# Surrogate-model predictions for possibly hypothetical materials (not first-principles results)

- Mg2Ni3Al2 [#139]: ML-r2SCAN shear modulus μ 50 GPa
- La5Ga2 [C2/c]: ML-r2SCAN shear modulus μ 13.7 GPa
- Nb3Ni4Ge4 [#71]: ML-r2SCAN shear modulus μ 86 GPa
- Dy2(CN2)NCl [#65]: ML-r2SCAN+rVV10 shear modulus μ 38.3 GPa
- Ba2Cd2As3 [#12]: ML-r2SCAN+rVV10 shear modulus μ 29.6 GPa
- Mg3AuZn2 [#123]: ML-r2SCAN+rVV10 shear modulus μ 29.5 GPa
- SrNi3(CO3)4 [#127]: ML-r2SCAN+U shear modulus μ 50 GPa
- Co2Nb2O7 [#12]: ML-r2SCAN+U shear modulus μ 30.5 GPa
- HfZr2Si6 [Cmcm]: ML-PBEsol shear modulus μ 100 GPa
- KVFeAs2 [#139]: ML-r2SCAN shear modulus μ 24.1 GPa
- MgHfB4 [#191]: ML-PBEsol shear modulus μ 155 GPa
- ordered Mg0.5Cd0.5S [#1]: ML-r2SCAN shear modulus μ 18.3 GPa